* U5Co6Pd9 (space group Cmcm), (010) surface: ML-r2SCAN adsorption energy of O by r2SCAN -1.50 eV
* UIrS4 (space group P2/m), (111) surface: ML-RPBE adsorption energy of N by RPBE 0.88 eV
* Pt6AgSn (space group P4/mmm), (101) surface: ML-RPBE adsorption energy of H by RPBE -0.41 eV
* Y3MnGa12 (space group P4/mmm), (110) surface: an ML model of the study of adsorption in HSE06 (starting from r²SCAN+rVV10's structures) adsorption energy of Cl by HSE06 -1.82 eV
* CaPtCuGe2 (space group I-4m2), (100) surface: an ML model of the study of adsorption in HSE06+D4 (starting from r²SCAN's structures) adsorption energy of O by HSE06+D4 -0.82 eV
* Ti3ZnN (space group P4/mbm), (001) surface: ML-BEEF-vdW, on RPBE's structures adsorption energy of O by BEEF-vdW -3.03 eV
* Ag2ZnSnTe4 (space group I-42m), (001) surface: an ML model of the study of adsorption in HSE06+D4 (starting from r²SCAN's structures) adsorption energy of H by HSE06+D4 1.11 eV
* Pr2Zn2O5 (space group Cc), (010) surface: an ML model of the study of adsorption in HSE06 (starting from r²SCAN's structures) adsorption energy of H by HSE06 -0.09 eV